Calculated results with some random noise added

approximate HSE06 gives a Hf-on-Al substitution neighboring a Zr-on-Al substitution in alpha-Al2O3 (remark: some electrons of Hf_Al–Zr_Al(-3) may be the host's own) a transition level ε(−2/−3) measured from the VBM of 8.42 eV.

approximate r²SCAN gives Sn(i) diffusion in ordered zincblende As2GaIn (2+ charge state) (remark: In r2SCAN a form with the displaced host atom further from the guest, or the host further rearranged, lies up to 0.1 eV below the lowest compact form) a migration barrier in the (0 0 1) plane of 1.29 eV.

approximate HSE06 predicts that Al on Ti's site next to Mg on Ti's site in anatase TiO2 in I41/amd (remark: the host may rearrange around Al_Ti–Mg_Ti(+1); a lower state of Al_Ti–Mg_Ti(+1) may be missing; the host may rearrange around Al_Ti–Mg_Ti(0)) has a transition level ε(+1/0) measured from the VBM of 1.39 eV.

approximate HSE06 predicts that a Si-on-Hf substitution neighboring N in an interstitial position in m-HfO2 (remark: the host may rearrange around Si_Hf–N_i(-3)) has a transition level ε(−1/−3) measured from the VBM of 4.27 eV.

approximate HSE06 predicts that W(i) diffusion in fluorite-type CaF2 (2+ charge state) (remark: 4 of the search's elastic bands or relaxations gave no result, which could hide a lower path; r2SCAN's barrier changed by -0.58 eV from the smaller supercell to the larger, so it may not be converged in the cell's size; The program warned of excitonic_instability at the lowest form or on the highest hop, so an electronic state may not be the lowest; At the highest saddle the closed shell isn't the lowest electronic state) has a 3D migration energy barrier Em of 3.81 eV.

approximate HSE06 predicts that a Si vacancy neighboring H in an interstitial position in zircon (O4SiZr) (remark: the host may rearrange around v_Si–H_i(0); v_Si(0) can rearrange into a lower defect; the host may rearrange around v_Si(0); v_Si can rearrange into a lower defect) has an Eb for neutral defects (energy cost of separating the pair) of 6.11 eV.

approximate r²SCAN predicts that Ni(i) diffusion in bulk 2H-Se2W (neutral charge state) has a migration barrier in the (0 0 1) plane of 1.17 eV.

approximate HSE06 gives an As-on-Si substitution neighboring a B-on-Si substitution in alpha-quartz O2Si an Eb for As(Si)[+1] + B(Si)[0] -> (As(Si)-B(Si))[+1] (energy cost of separating the pair) of 0.6 eV.